# Predictions of a model fitted to DFT for known or invented materials

compound & symmetry & functional & refractive index at long wavelengths \\
\hline
Ag1 Al1 Se4 Sn1 & I-4 & ML-r2SCAN+rVV10 shifted to the HSE06 gap & 2.64 \\
Ge1 H8 Na7 O3 Sn4 & P-1 & ML-r2SCAN+rVV10 shifted to the HSE06 gap & 2.50 \\
Ge2 Mg3 Si17 & Cmce & ML-r2SCAN shifted to the HSE06 gap & 3.46 \\
O9 Sr4 Ta2 & P21/c & ML-r2SCAN shifted to the HSE06 gap & 1.94 \\
Cl6 Fr1 Na2 Y1 & P-1 & ML-r2SCAN+rVV10 shifted to the HSE06 gap & 1.64 \\
Bi1 Ca1 I1 O2 & P21/m & ML-r2SCAN+rVV10 shifted to the HSE06 gap & 2.13 \\
Bi1 Ge1 La1 S5 & Pbca & ML-r2SCAN shifted to the HSE06 gap & 2.69 \\
ZnCrSiO5 & C2/c & ML-r2SCAN+U shifted to the HSE06 gap & 2.29 \\